Y₀.₈B₀.₂Al₁.₅ in contact with GaN by ML-r²SCAN with hybrid band edges (remark: a learned potential made the glass; this method failed a lab check) → electron barrier 0.78 eV
Ag₂CdIn₂O₅ (space group No. 8), neutral point defect Va_O, O-rich by ML-r²SCAN+rVV10 → formation energy 2.40 eV